Estimated by a model fitted to DFT

| Formula | System | Method | Result |
|---|---|---|---|
| gallium nitride | native N interstitial adjacent to Ga-site Cd | surrogate HSE06 | binding energy (positive if they attract) (Fermi level at the valence band's top) 1.76 eV |
| cubic diamond (carbon) | Li interstitial defect adjacent to a substitutional B atom | estimated HSE06 | binding energy (positive if they attract) (between neutral defects) 6.13 eV |